# Values estimated by a neural network for materials that may not exist

crystal; functional; remark; formation energy [eV atom⁻¹]
B34C14N8H44 glass (density 1.856 g/cm³); ML-r2SCAN+rVV10; a learned potential made the glass; -0.1